Approximate values from a learned model (not simulated directly)

Ca2Zr3O8 (110) surface (space group C2/m) by ML-r2SCAN+rVV10 => ionization potential 6.28 eV
film of CuPd(110) on B-ended ReB2(0001) by ML-r2SCAN+rVV10 (remark: this method failed a lab check) => separation work 3.03 J m-2
GaSi3C3N (space group Pmn2_1), carriers: holes by ML-HSE06 with spin-orbit coupling where it matters, averaged at 300 K => average hole effective mass (HSE06) 0.70 m_0
Cu2Ag3Ir4RuAu3 (space group P3m1) by ML-DFT-r2SCAN => formation energy per atom 0.05 eV/atom
LuV3O9 (space group P21/m), Cr on V's site by ML-DFT-HSE06 (remark: further charges may be stable) => ε(0/+1) − Ev 1.53 eV
HfH2/3C-SiC(001) metal-semiconductor junction by ML-r2SCAN with HSE06 band edges (remark: this method failed a lab check) => n-type Schottky barrier 0.42 eV
cubic SiC2N4(110)/tetragonal Ba3SiO5(110) stack by ML-r2SCAN+rVV10 with HSE06 band edges => valence band lineup (film measured from the substrate) -1.06 eV
CuGeBiSe (space group Pmn21), neutral Se vacancy, Se-rich by ML-r2SCAN+rVV10 => formation enthalpy 2.24 eV
calcium hexaboride (space group Pm-3m) by ML-DFT-r2SCAN => electrical resistivity at 300 K 18.4 μΩ cm
In2GaAs3 (space group I-4m2), In vacancy by ML-DFT-HSE06 (remark: further charges may be stable) => ε(0/+1) − Ev 0.53 eV
calcium sulfate (132) surface (space group I-4), from the bulk band edges by ML-r2SCAN+rVV10 => ionization potential 8.24 eV
interface of Si1−xGex (x = 0.8125) with Si0.8125Ge0.0625Sn0.125 (substrate: Si(001)) by ML-HSE06 with spin–orbit coupling (remark: this method failed a lab check) => conduction band lineup (second layer measured from the first layer) -0.32 eV